{"compound": "Tm7Ni17H7C7O16", "space_group": "Cc", "system": "temperature: 300", "method": "ML-r2SCAN meta-GGA", "r2SCAN-BTE orientationally averaged lattice thermal conductivity at 300 K in the isotopically pure limit [W/m·K]": 2.60}
{"compound": "Mg2NdB6", "space_group": "Pbam, no. 55", "method": "ML-r2SCAN meta-GGA", "Drude plasma frequency [eV]": 3.61}
{"compound": "GaRhSe3", "space_group": "R3m, no. 160", "method": "ML-r2SCAN+rVV10", "conduction-band effective mass [m_e]": 0.51}
{"compound": "Hf3AlN(130) surface", "space_group": "Cmcm, no. 63", "method": "an ML model of the study of adsorption in HSE06 (starting from r2SCAN's structures)", "hydrogen adsorption energy calculated with the HSE06 hybrid functional [eV]": -1.35}
{"compound": "K3YAc2S6", "space_group": "C2/m, no. 12", "method": "ML-r2SCAN+rVV10 and HSE06", "static dielectric constant": 10.9}
{"compound": "SrGa2Se3S", "space_group": "P3m1, no. 156", "method": "ML-r2SCAN+rVV10", "enthalpy of formation [eV per atom]": -1.15}
{"compound": "KInThCl6", "space_group": "P-62c, no. 190", "method": "ML-r2SCAN+rVV10", "conduction-band effective mass [m_e]": 15.4}
{"compound": "CaZrO3/Ca0.5Pb0.5SnO3 interface, strained to KTaO3 (001)", "method": "an ML model of a dielectric-dependent hybrid+SOC", "remark": "this method failed a lab check", "VBO (CaZrO3 relative to Ca0.5Pb0.5SnO3) [eV]": -1.19}
{"compound": "CuNi7Pd15", "space_group": "Pm, no. 6", "method": "ML-GGA-PBEsol", "room-temperature resistivity [uOhm cm]": 6.7}
{"compound": "Ca4Ni3C4As", "space_group": "C2/m", "method": "ML-r2SCAN meta-GGA", "enthalpy of formation [eV per atom]": -0.38}
{"compound": "Mg2Sn7S10", "space_group": "P4/mmm", "system": "(001) surface", "method": "ML-r2SCAN+rVV10", "surface energy per unit area [J/m^2]": 0.28}
{"compound": "ordered Ba0.5Sr0.5O", "space_group": "Cmcm, no. 63", "method": "ML-r2SCAN+U", "electronic contribution to the dielectric constant": 3.68}
{"compound": "BaSnO3/KNbO3 on Sr0.5Pb0.5SnO3(001)", "method": "an ML model of a dielectric-dependent hybrid+SOC", "remark": "this method failed a lab check", "VBO (BaSnO3 relative to KNbO3) [eV]": -0.66}
{"compound": "1L-ZrNCl supported on Cd(0001)", "method": "ML-r2SCAN+rVV10", "rigid work of separation [J/m^2]": 0.36}
{"compound": "SrFeF4", "space_group": "C2/c, no. 15", "system": "Fe_Sr–Sr_Fe double antisite, charge: 0", "method": "ML-r2SCAN+U", "energy cost of swapping two nearby atoms [eV]": 1.41}
{"compound": "SrCdB4O8(1-11) surface", "space_group": "P-1, no. 2", "method": "ML-r2SCAN meta-GGA", "surface energy per unit area [J/m^2]": 0.57}